Estimates for ideal, clean interfaces

## rock-salt NbN(100) on an orthorhombic ZnCl2(010) substrate
ML-predicted r2SCAN+rVV10 results
remark: this method failed a lab check: work of separation
work per unit area to separate the interface into two free surfaces: 0.9 J m⁻²

## cubic LaMg(111) on a tetragonal MnPd(001) substrate
ML-predicted r2SCAN+rVV10 results
work per unit area to separate the interface into two free surfaces: 2.58 J m⁻²

## hexagonal Dy(0001) on an orthorhombic ScGe(010) substrate
ML-predicted r2SCAN+rVV10 results
work per unit area to separate the interface into two free surfaces: 2.08 J m⁻²

## R-3c Ga2O3(0001) on Pnma BaBr2(001)
ML-predicted r2SCAN+rVV10 results
work per unit area to separate the interface into two free surfaces: 1.05 J m⁻²

## rhombohedral Ga2O3(10-11) on a rhombohedral MgCN2(01-12) substrate
ML-predicted r2SCAN+rVV10 results
work per unit area to separate the interface into two free surfaces: 0.97 J m⁻²

## Fm-3m PbSe(100) on Pnma BaBr2(100)
ML-predicted r2SCAN+rVV10 results
work per unit area to separate the interface into two free surfaces: 0.29 J m⁻²

## cubic Nb3Ge(100) on an orthorhombic ZrPtGe(101) substrate
ML-predicted r2SCAN+rVV10 results
work per unit area to separate the interface into two free surfaces: 3.72 J m⁻²

## cubic ScB12(111) on a CsCl-type HoMg(100) substrate
ML-predicted r2SCAN+rVV10 results
work per unit area to separate the interface into two free surfaces: 4.33 J m⁻²

## Pnnm PtGe2(010) on R-3m PtCoO2(01-12)
ML-predicted r2SCAN+rVV10 results
work per unit area to separate the interface into two free surfaces: 1.93 J m⁻²

## B1 TbTe(100) on a NaCl-type ThP(100) substrate
ML-predicted r2SCAN+rVV10 results
work per unit area to separate the interface into two free surfaces: 1.4 J m⁻²

## cubic ZrB12(100) on a trigonal CaSb2O6(10-12) substrate
ML-predicted r2SCAN+rVV10 results
remark: this method failed a lab check: work of separation
work per unit area to separate the interface into two free surfaces: 1.97 J m⁻²

## monoclinic Ga2S3(010) on a trigonal CaMg2N2(0001) substrate
ML-predicted r2SCAN+rVV10 results
work per unit area to separate the interface into two free surfaces: 0.85 J m⁻²